Approximate values: calculated results with some random noise added.

Evaluating the hole barrier from the lower sheet into the upper for MgBr2 on BiITe (remark: this method failed a lab check: barrier for holes) with approximate r2SCAN+rVV10 with HSE06 band edges gives 2.35 eV.
[approximate r²SCAN] The binding energy (positive if they attract) (Ge_Zr(-2) + F_i(-1) → Ge_Zr–F_i(-3)) for a Ge–F defect pair (Ge_Zr–F_i) in monoclinic ZrO2 (P2_1/c) (remark: Ge_Zr–F_i can rearrange into a lower defect; F_i can rearrange into a lower defect) is about -0.13 eV.
The predicted binding energy (positive if they attract) (Fermi level at the valence band's top) for As on C's site next to Mg on C's site in C (Fd-3m), using approximate HSE, is 1.7 eV.
For reference, the approximate HSE binding energy (positive if they attract) (between neutral defects) for a Ga–vacancy defect pair (Ga_Al–Vac_Al) in alpha-Al2O3 (remark: Ga_Al–v_Al can rearrange into a lower defect; v_Al can rearrange into a lower defect) is about -0.22 eV.
The table lists the approximate HSE segregation energy (from the interior of GaN) for substitutional Cd on the Ga or In site at the In0.25Ga0.75N/GaN(0001) heterointerface (2.85 × 10¹⁴ atoms per square centimeter) (remark: a nearly equal site gives another shift) as -0.21 eV.
For reference, the approximate PBE0 transition level above valence band (0/-1) for a Ga–Mg defect pair (Ga_Hf–Mg_Hf) in ordered Hf0.5Zr0.5O2 (Pc, ordered alloy structure) (remark: the host may rearrange around Ga_Hf–Mg_Hf(0); the host may rearrange around Ga_Hf–Mg_Hf(-1)) is 2.02 eV.
Q: What is the approximate r²SCAN vacancy formation energy for vacancy-assisted diffusion of substitutional Zn on Ti sites in Ti (P6_3/mmc, hcp)? A: about 2.20 eV.
The partition energy (inside Al0.5Ga0.5As less inside GaAs) obtained with approximate HSE for substitutional Mn on the Al or Ga site at the Al0.5Ga0.5As/GaAs(001) heterointerface (1.56 × 10¹⁴ atoms per square centimeter) is about 0.08 eV.
System: a La–N defect pair (La_Zr–N_O) in ordered Hf0.5Zr0.5O2 (Pc, ordered alloy structure); functional: approximate HSE; binding energy (positive if they attract) (Fermi level at mid-gap): -0.5 eV.
Within approximate r²SCAN, the upper bound on the migration barrier (in all three dimensions) for Ni_i migration in YOF (R-3m, rhombohedral, charge state 0) comes to about 1.48 eV.
The approximate r²SCAN data give the segregation energy per defect for a Σ7(123) grain boundary in Ir with Si in hole 1 as about -1.02 eV.
The approximate r²SCAN value of the segregation energy per defect for a (11-23) grain boundary in Ru with C in hole 1 is about -1.3 eV.
The approximate HSE prediction for the binding energy (positive if they attract) (C_O(+1) + C_O(+3) → C_O–C_O(+4)) of a C–C defect pair (C_O–C_O) in monoclinic ZrO2 (remark: a level of C_O–C_O may be missing) is 4.7 eV.
Going by approximate PBE0, the binding energy (positive if they attract) (v_Ge(-3) + H_i(+1) → v_Ge–H_i(-2)) for a vacancy–H defect pair (Vac_Ge–H_i) in rutile GeO2 (remark: v_Ge–H_i can rearrange into a lower defect; v_Ge can rearrange into a lower defect) should be about 2.80 eV.
